{"formula": "Ga₃ScN₄", "sg": "Cm, No. 8", "case": "N_Sc center", "xc": "ML-DD-RSH-CAM", "remark": "further charges may be stable", "transition level above valence band (+1/0) [eV]": 2.28}
{"formula": "Sm₂Ti₂O₅S₂", "sg": "I4/mmm, No. 139", "case": "Zr_Sm center", "xc": "ML-HSE06", "remark": "further charges may be stable; 4f levels left out", "transition level above valence band (+1/0) [eV]": 1.98}
{"formula": "Sr₂CaP₂", "sg": "Ibam, No. 72", "case": "La_Ca center", "xc": "ML-r2SCAN+rVV10 with HSE06 band edges", "remark": "further charges may be stable", "transition level above valence band (+1/0) [eV]": 1.71}
{"formula": "BaSr₃O₄", "sg": "Cmmm, No. 65", "case": "La_Sr center", "xc": "ML-r2SCAN with HSE06 band edges", "remark": "further charges may be stable", "transition level above valence band (+1/0) [eV]": 4.17}
{"formula": "SrCa₃N₂Br₂", "sg": "Pm, No. 6", "case": "Mg_Ca center", "xc": "ML-r2SCAN+rVV10 with HSE06 band edges", "remark": "further charges may be stable", "transition level above valence band (+1/0) [eV]": 0.53}
{"formula": "Li2CuO2", "sg": "Immm", "case": "interstitial Li", "xc": "ML-r2SCAN with HSE06 band edges", "remark": "further charges may be stable", "transition level above valence band (+1/0) [eV]": 2.60}
{"formula": "ZnBeGe2O4", "sg": "I-4", "case": "Al on Be's site", "xc": "ML-r2SCAN with HSE06 band edges", "remark": "further charges may be stable", "transition level above valence band (+1/0) [eV]": 2.82}
{"formula": "magnesium aluminum oxide", "sg": "Fd3̄m, No. 227", "case": "Ti_Al center", "xc": "ML-DD-RSH-CAM", "remark": "further charges may be stable", "transition level above valence band (+1/0) [eV]": 5.36}
{"formula": "Rb₆AlP₃", "sg": "P2₁/m, No. 11", "case": "Va_P center", "xc": "ML-r2SCAN with HSE06 band edges", "remark": "further charges may be stable", "transition level above valence band (+1/0) [eV]": 1.29}
{"formula": "InAsS₄", "sg": "I4̄, No. 82", "case": "Al_In center", "xc": "ML-HSE06", "remark": "further charges may be stable", "transition level above valence band (+1/0) [eV]": 0.04}
{"formula": "dizinc titanate", "sg": "P4₁22, No. 91", "case": "Znᵢ center", "xc": "ML-HSE06", "remark": "further charges may be stable", "transition level above valence band (+1/0) [eV]": 3.66}
{"formula": "MgZn₂WO₆", "sg": "R3, No. 146", "case": "Ni_Zn center", "xc": "ML-r2SCAN with HSE06 band edges", "remark": "further charges may be stable", "transition level above valence band (+1/0) [eV]": 1.34}
{"formula": "Cu₂InAlS₄", "sg": "I4̄2m, No. 121", "case": "Ba_Cu center", "xc": "ML-HSE06", "remark": "further charges may be stable", "transition level above valence band (+1/0) [eV]": 1.74}
{"formula": "HgGa4As4Se", "sg": "R3m", "case": "Ga on Hg's site", "xc": "ML-r2SCAN with HSE06 band edges", "remark": "further charges may be stable", "transition level above valence band (+1/0) [eV]": 0.96}
{"formula": "Ta2Pd3Se8", "sg": "Pbam", "case": "I on Se's site", "xc": "ML-HSE06", "remark": "further charges may be stable", "transition level above valence band (+1/0) [eV]": 0.97}
{"formula": "ZnCdTe₂", "sg": "Pmn2₁, No. 31", "case": "Al_Zn center", "xc": "ML-HSE06", "remark": "further charges may be stable", "transition level above valence band (+1/0) [eV]": 1.81}
{"formula": "CsGaHP₃O₁₀", "sg": "Pca2₁, No. 29", "case": "Cl_O center", "xc": "ML-DD-RSH-CAM", "remark": "further charges may be stable", "transition level above valence band (+1/0) [eV]": 6.73}
{"formula": "AgGaTe2", "sg": "I-42d", "case": "interstitial Ga", "xc": "ML-HSE06", "remark": "further charges may be stable", "transition level above valence band (+1/0) [eV]": 1.27}
{"formula": "tetraboron carbide", "sg": "Cm, No. 8", "case": "N_C center", "xc": "ML-r2SCAN with HSE06 band edges", "remark": "further charges may be stable", "transition level above valence band (+1/0) [eV]": 2.29}
{"formula": "Cd₂SnGeP₄", "sg": "I4̄, No. 82", "case": "Va_P center", "xc": "ML-r2SCAN with HSE06 band edges", "remark": "further charges may be stable", "transition level above valence band (+1/0) [eV]": 0.60}
{"formula": "magnesia", "sg": "P6₃mc, No. 186", "case": "Al_Mg center", "xc": "ML-r2SCAN with HSE06 band edges", "remark": "further charges may be stable", "transition level above valence band (+1/0) [eV]": 5.34}
{"formula": "indium(III) arsenide", "sg": "F4̄3m, No. 216", "case": "Zr_In center", "xc": "ML-HSE06", "remark": "further charges may be stable", "transition level above valence band (+1/0) [eV]": 0.41}
{"formula": "Ca₂TiO₄", "sg": "I4/mmm, No. 139", "case": "Cl_O center", "xc": "ML-HSE06", "remark": "further charges may be stable", "transition level above valence band (+1/0) [eV]": 3.54}
{"formula": "BZO", "sg": "Pm3̄m, No. 221", "case": "Nb_Zr center", "xc": "ML-r2SCAN with HSE06 band edges", "remark": "further charges may be stable", "transition level above valence band (+1/0) [eV]": 3.86}
{"formula": "AgMgVO₄", "sg": "Pnma, No. 62", "case": "Ni_V center", "xc": "ML-HSE06", "remark": "further charges may be stable", "transition level above valence band (+1/0) [eV]": 0.56}
{"formula": "Li3NbO4", "sg": "I-43m", "case": "Mg on Li's site", "xc": "ML-HSE06", "remark": "further charges may be stable", "transition level above valence band (+1/0) [eV]": 4.55}
{"formula": "GaAl2Sb3", "sg": "Cc", "case": "interstitial Al", "xc": "ML-r2SCAN with HSE06 band edges", "remark": "further charges may be stable", "transition level above valence band (+1/0) [eV]": 1.55}
{"formula": "BaSnO3", "sg": "R-3", "case": "N on O's site", "xc": "ML-HSE06", "remark": "further charges may be stable", "transition level above valence band (+1/0) [eV]": 1.42}
{"formula": "Cu2CdGeTe2Se2", "sg": "C2", "case": "interstitial H", "xc": "ML-HSE06", "remark": "further charges may be stable", "transition level above valence band (+1/0) [eV]": 0.71}
{"formula": "LiY₂CuSe₄", "sg": "P2₁/c, No. 14", "case": "Mg_Cu center", "xc": "ML-DD-RSH-CAM", "remark": "further charges may be stable", "transition level above valence band (+1/0) [eV]": 2.49}
{"formula": "AgZn₂TaS₄", "sg": "I4̄2m, No. 121", "case": "Zn_Ag center", "xc": "ML-HSE06", "remark": "further charges may be stable", "transition level above valence band (+1/0) [eV]": 1.40}
{"formula": "HoCrO₄Cl", "sg": "C2/m, No. 12", "case": "Hoᵢ center", "xc": "ML-r2SCAN with HSE06 band edges", "remark": "further charges may be stable; 4f levels left out", "transition level above valence band (+1/0) [eV]": 1.90}